compound, method, remark, valence band offset ΔEv (positive if lower in the second layer) [eV]
Y0.5Bi0.5Sc0.5In0.5O3/BaSnO3 interface (substrate: BaZrO3(001)), an ML model of a dielectric-dependent hybrid with spin–orbit coupling, this method failed a lab check, 1.1
La0.5Y0.5InO3/K0.5Na0.5TaO3 interface (substrate: SrHfO3(001)), an ML model of a dielectric-dependent hybrid with spin–orbit coupling, this method failed a lab check, 0.0
β-AlGaO3/β-Al1.5In0.5O3 interface (substrate: β-AlIn0.25Ga0.75O3(−201)), an ML model of a dielectric-dependent hybrid with spin–orbit coupling, this method failed a lab check, -0.2
BaSn0.25Ti0.75O3/Ca0.5Pb0.5SnO3 interface (substrate: SrSn0.25Ti0.75O3(001)), an ML model of a dielectric-dependent hybrid with spin–orbit coupling, this method failed a lab check, -0.9
K0.5Na0.5TaO3/LaAl0.25Lu0.75O3 interface (substrate: LaGa0.5Sc0.5O3(001)), an ML model of a dielectric-dependent hybrid with spin–orbit coupling, this method failed a lab check, -0.6
YLuO3/Ba0.5Sr0.5ZrO3 on KNbO3(001), an ML model of a dielectric-dependent hybrid with spin–orbit coupling, this method failed a lab check, 0.9
KNbO3/SrHfO3 interface (substrate: CaHf0.25Ti0.75O3(001)), an ML model of a dielectric-dependent hybrid with spin–orbit coupling, this method failed a lab check, 0.2
K0.5Ag0.5SbO3/NaTaO3 interface (substrate: AgTaO3(001)), an ML model of a dielectric-dependent hybrid with spin–orbit coupling, this method failed a lab check, 0.7